Output of a DFT surrogate (not simulated directly):

At the ML-r2SCAN with HSE06 band edges level, a lithium dopant on a cadmium site (LiCd) in cubic Be1 Cd3 S4 (space group No. 215) (growth conditions giving the lowest defect formation energy) (remark: further charges may be stable) shows a formation energy with the Fermi level at midgap of 0.1 eV. At the ML-r2SCAN+rVV10 with HSE06 band edges level, a cadmium-site vacancy (VCd) in rhombohedral ordered Cd0.2Zn0.8Se (space group No. 160) (growth conditions giving the lowest defect formation energy) (remark: further charges may be stable) shows a formation energy with the Fermi level at midgap of 0.9 eV. At the ML-r2SCAN with HSE06 band edges level, a nitrogen dopant on an oxygen site (NO) in trigonal Ba5 O15 Ta4 (space group No. 164) (growth conditions giving the lowest defect formation energy) (remark: further charges may be stable) shows a formation energy with the Fermi level at midgap of 1.4 eV. At the ML-r2SCAN with HSE06 band edges level, a zinc dopant on a mercury site (ZnHg) in orthorhombic Ag2 Hg1 S4 Si1 (space group No. 31) (growth conditions giving the lowest defect formation energy) (remark: further charges may be stable) shows a formation energy with the Fermi level at midgap of 0.1 eV. According to ML-r2SCAN with HSE06 band edges, a platinum dopant on an indium site (PtIn) in orthorhombic Ga1 In1 O4 Zn1 (space group No. 63) (growth conditions giving the lowest defect formation energy) (remark: further charges may be stable) has a formation energy with the Fermi level at midgap of 0.8 eV. At the ML-r2SCAN with HSE06 band edges level, a zirconium dopant on an yttrium site (ZrY) in orthorhombic O3 Y2 (space group No. 62) (growth conditions giving the lowest defect formation energy) (remark: further charges may be stable) shows a formation energy with the Fermi level at midgap of -1.1 eV. At the ML-r2SCAN+rVV10 with HSE06 band edges level, a sulfur-site vacancy (VS) in monoclinic F1 Ge1 P1 S3 (space group No. 14) (growth conditions giving the lowest defect formation energy) (remark: further charges may be stable) shows a formation energy with the Fermi level at midgap of 1.0 eV. According to ML-r2SCAN+rVV10 with HSE06 band edges, Si on Al's site in InAl4Sb5 (space group Imm2) (in the growth that favours it most) (remark: further charges may be stable) has a formation energy with the Fermi level at midgap of 0.9 eV. According to ML-r2SCAN with HSE06 band edges, a nitrogen dopant on a sulfur site (NS) in monoclinic Ga2 S3 (space group No. 9) (growth conditions giving the lowest defect formation energy) (remark: further charges may be stable) has a formation energy with the Fermi level at midgap of 1.5 eV. At the ML-r2SCAN+rVV10 with HSE06 band edges level, an yttrium dopant on a silver site (YAg) in tetragonal Ag1 In2 P1 Se2 (space group No. 119) (growth conditions giving the lowest defect formation energy) (remark: further charges may be stable) shows a formation energy with the Fermi level at midgap of 1.2 eV. According to ML-r2SCAN+rVV10 with HSE06 band edges, a nitrogen dopant on a selenium site (NSe) in monoclinic In1 Mn1 Se3 Y1 (space group No. 11) (growth conditions giving the lowest defect formation energy) (remark: further charges may be stable) has a formation energy with the Fermi level at midgap of 1.3 eV. At the ML-r2SCAN+rVV10 with HSE06 band edges level, a tellurium self-interstitial (Te_i) in cubic ordered CaTe0.25S0.75 (space group No. 221) (growth conditions giving the lowest defect formation energy) (remark: further charges may be stable) shows a formation energy with the Fermi level at midgap of 3.3 eV. According to ML-r2SCAN+rVV10 with HSE06 band edges, F on S's site in Cd2SeS (space group P-4m2) (in the growth that favours it most) (remark: further charges may be stable) has a formation energy with the Fermi level at midgap of 0.5 eV. At the ML-r2SCAN+rVV10 with HSE06 band edges level, a selenium-site vacancy (VSe) in orthorhombic Cu1 Na1 Se3 Zr1 (space group No. 63) (growth conditions giving the lowest defect formation energy) (remark: further charges may be stable) shows a formation energy with the Fermi level at midgap of 1.7 eV. At the ML-r2SCAN+rVV10 with HSE06 band edges level, Pd on Ag's site in AgCsZnSnTe4 (space group I-4) (in the growth that favours it most) (remark: further charges may be stable) shows a formation energy with the Fermi level at midgap of 1.0 eV. According to ML-r2SCAN with HSE06 band edges, Sb on Se's site in SrCu2Se2 (space group Pnma) (in the growth that favours it most) (remark: further charges may be stable) has a formation energy with the Fermi level at midgap of 1.3 eV. At the ML-r2SCAN with HSE06 band edges level, a nitrogen self-interstitial (N_i) in tetragonal Mg1 N2 Zr1 (space group No. 141) (growth conditions giving the lowest defect formation energy) (remark: further charges may be stable) shows a formation energy with the Fermi level at midgap of 4.2 eV. At the ML-r2SCAN+rVV10 with HSE06 band edges level, a molybdenum dopant on a cadmium site (MoCd) in rhombohedral ordered CdSe0.25S0.75 (space group No. 160) (growth conditions giving the lowest defect formation energy) (remark: further charges may be stable) shows a formation energy with the Fermi level at midgap of 2.0 eV. According to ML-r2SCAN with HSE06 band edges, a vanadium dopant on a tantalum site in monoclinic O5 Ta2 (space group No. 8) (growth conditions giving the lowest defect formation energy) (remark: further charges may be stable) has a formation energy with the Fermi level at midgap of 1.2 eV. At the ML-r2SCAN with HSE06 band edges level, Ca vacancy in CaMg2N2 (space group P-3m1) (in the growth that favours it most) (remark: further charges may be stable) shows a formation energy with the Fermi level at midgap of 2.4 eV. According to ML-r2SCAN+rVV10 with HSE06 band edges, a germanium-site vacancy (VGe) in orthorhombic ordered RbGe4Bi3Sb0.5As1.5 (space group No. 62) (growth conditions giving the lowest defect formation energy) (remark: further charges may be stable) has a formation energy with the Fermi level at midgap of 1.3 eV. According to ML-r2SCAN with HSE06 band edges, a lithium dopant on a calcium site (LiCa) in orthorhombic B1 Ca1 Ga1 O4 (space group No. 37) (growth conditions giving the lowest defect formation energy) (remark: further charges may be stable) has a formation energy with the Fermi level at midgap of 1.4 eV. According to ML-r2SCAN+rVV10 with HSE06 band edges, Sr vacancy in Sr4Sb2O (space group I4/mmm) (in the growth that favours it most) (remark: further charges may be stable) has a formation energy with the Fermi level at midgap of 0.7 eV. At the ML model of the study of a defect (r2SCAN, against HSE06's band edges) level, a calcium dopant on a cadmium site (CaCd) in monoclinic Cd2 Cu1 Ga1 S4 (space group No. 3) (remark: further charges may be stable) shows a defect formation enthalpy at mid-gap EF under the growth conditions most favourable to the defect of 0.7 eV. At the ML-r2SCAN with HSE06 band edges level, B on N's site in LiB5O2N4 (space group P-4m2) (in the growth that favours it most) (remark: further charges may be stable) shows a formation energy with the Fermi level at midgap of 4.4 eV. According to ML-r2SCAN with HSE06 band edges, O vacancy in PbSi2O6 (space group C2/c) (in the growth that favours it most) (remark: further charges may be stable) has a formation energy with the Fermi level at midgap of 1.3 eV. According to ML-r2SCAN with HSE06 band edges, an aluminum dopant on a zinc site (AlZn) in trigonal Ni1 O2 Zn1 (space group No. 152) (growth conditions giving the lowest defect formation energy) (remark: further charges may be stable) has a formation energy with the Fermi level at midgap of -0.3 eV. According to ML-r2SCAN with HSE06 band edges, interstitial H in C5H10N2O7P2 (space group P-1) (in the growth that favours it most) (remark: further charges may be stable) has a formation energy with the Fermi level at midgap of 1.3 eV. According to ML-r2SCAN with HSE06 band edges, a barium dopant on an oxygen site (BaO) in β-SrAl2O4 (space group No. 173) (growth conditions giving the lowest defect formation energy) (remark: further charges may be stable) has a formation energy with the Fermi level at midgap of 1.2 eV. According to ML-r2SCAN+rVV10 with HSE06 band edges, interstitial H in Ca6Sb2AsP (space group P21/c) (in the growth that favours it most) (remark: further charges may be stable) has a formation energy with the Fermi level at midgap of 1.1 eV. At the ML-r2SCAN+rVV10 with HSE06 band edges level, germanium on the silver site (GeAg) in monoclinic Ag2 Ge1 S4 Zn1 (space group No. 7) (growth conditions giving the lowest defect formation energy) (remark: further charges may be stable) shows a formation energy with the Fermi level at midgap of 1.3 eV.